Predictions of a model fitted to DFT for materials that may not exist (not calculations):

According to ML-r²SCAN+U, orthorhombic AgO₈S₂Zn (space group No. 67) (temp. 300 K) has an isotopically pure lattice thermal conductivity of 2.31 W m-1 K-1.

According to ML-r²SCAN+U, tetragonal IrMn₈O₂₆Re₄ (space group No. 83) has a formation energy from the elements of -1.82 eV/atom.

According to ML-r²SCAN+rVV10 with HSE06 band edges, MoO₃(100) grown on ZnGeAs₂(110) has an E_v(MoO₃) - E_v(ZnGeAs₂) of -2.89 eV.

According to an ML model of a dielectric-dependent hybrid + spin-orbit coupling, the β-Al₀.₂₅Ga₁.₇₅O₃–β-Al₁.₂₅In₀.₂₅Ga₀.₅O₃ heterointerface on a (010) β-Al₀.₅Ga₁.₅O₃ substrate (remark: this method failed a lab check) has an E_c(β-Al₁.₂₅In₀.₂₅Ga₀.₅O₃) - E_c(β-Al₀.₂₅Ga₁.₇₅O₃) of 0.48 eV.

According to ML-r2SCAN, MoRu3 (space group Pmma) has an average linear thermal expansion coefficient at 300 K of 7.0 ppm/K.

According to ML-r²SCAN+U and HSE06, Na2Mg3Ni3P2O12 (space group Pnma) has an optical dielectric constant of 2.96.

According to ML-r²SCAN with HSE06 band edges, a vacancy on the sulfur sublattice in orthorhombic AlCuOS (space group No. 24) (optimal growth conditions for forming the defect) (remark: further charges may be stable) has a formation energy with the Fermi level at midgap of 2.38 eV.

According to ML-r²SCAN on a learned potential's paths, yttrium interstitial migration in rhombohedral Au₂Y₃ (space group No. 148) (path: the easiest) has an E_mig of 0.57 eV.

At the ML-r2SCAN level, Li2CuLaSe4 (space group I-4) shows a shear modulus of 13.1 GPa.

At the ML-r²SCAN+rVV10 level, melt-quenched amorphous Si-Nb-O-N (cation ratio Si:Nb = 65:35, N/(N+O) = 0.05) (remark: a learned potential made the glass) shows a Young's modulus of 65 GPa.

According to ML-r2SCAN, monoclinic Ca₂CuPt (space group No. 11) has a plasma energy of 4.08 eV.

According to ML-r²SCAN+rVV10 with HSE06 band edges, F on Se's site in Cu2CdSiTe2Se2 (space group Fmm2) (remark: further charges may be stable) has a charge-state transition level (+/0) referenced to the VBM of 1.17 eV.

According to ML-HSE06 + spin-orbit coupling, Ge0.875Sn0.125/Si0.1875Ge0.75Sn0.0625 on Si0.25Ge0.75(001) (remark: this method failed a lab check) has an E_c(Si₀.₁₈₇₅Ge₀.₇₅Sn₀.₀₆₂₅) - E_c(Ge₀.₈₇₅Sn₀.₁₂₅) of 0.10 eV.

According to ML-r²SCAN+rVV10, rhombohedral AsBa₃CsIn₄P₄ (space group No. 160) has a m_h* of 0.46 m_e.

At the ML-r2SCAN level, amorphous Zr62Si19P19 (remark: a learned potential made the glass) shows a formation energy per atom of -0.84 eV/atom.

At the ML-HSE06 level, rhombohedral Ca₃O₆RhY (space group No. 167) shows an optical dielectric constant of 4.13.

According to ML-r2SCAN, orthorhombic AlCaNO (space group No. 29) has a m_h* of 1.62 m_e.

At the ML-r2SCAN level, the (105) surface of Mg2CdZnTe4 (space group I-4) shows a surface energy σ of 0.38 J/m².

According to ML-r2SCAN, antimony in copper at 400 K has a grain-boundary segregation free energy ΔG_seg of -0.75 eV.

At the ML-r2SCAN level, a dilute solid solution of palladium in hexagonal Ti (space group No. 194) shows an enthalpy of solution from the pure element of -0.73 eV.

According to ML-r²SCAN+rVV10, trigonal As₄La₃ (space group No. 156) has a plasma energy of 2.62 eV.

According to ML-r2SCAN, the SiO₂/Ti₃La interface (remark: a learned potential made the glass) has an unrelaxed work of adhesion of 2.50 J/m².

At the ML-r2SCAN level, tetragonal As₃AuLa (space group No. 107) shows an intrinsic resistivity at 300 K of 31.6 μΩ-cm.

At the ML-r²SCAN+rVV10 with HSE06 band edges level, Ag(111)/PbI₂ monolayer (remark: this method failed a lab check) shows an electron Schottky barrier of -0.25 eV.

At the ML-r2SCAN level, the (101) facet of orthorhombic Al₃Au₃In₅Rb (space group No. 74) shows an electron work function of 3.55 eV.

According to ML-HSE06, a palladium-for-barium substitution in monoclinic BaIn₂O₄ (space group No. 11) (remark: further charges may be stable) has a charge-state transition level (+/0) referenced to the VBM of 0.93 eV.

At the ML-r2SCAN level, CaSnF6 (space group Fm-3m) shows a predicted band gap of 6.78 eV.

At the ML-r²SCAN+D3 level, melt-quenched amorphous As–Se–S (30 at.% As, 55 at.% Se and 15 at.% S) (remark: a learned potential made the glass) shows a formation energy per atom of 0.01 eV/atom.

According to ML-r2SCAN, the (110) facet of cubic H₆KRuY (space group No. 216) has a surface energy σ of 0.70 J/m².

According to ML-r2SCAN, tetragonal AsGdSZn (space group No. 129) has a shear modulus of 37.4 GPa.

According to ML-r2SCAN, the HfO₂/MgW interface (remark: a learned potential made the glass) has an unrelaxed work of adhesion of 2.02 J/m².

At the ML-r²SCAN with HSE06 band edges level, the β-Ga₂O₃(001)/Ni₂In interface (remark: this method failed a lab check) shows an electron Schottky barrier of 0.89 eV.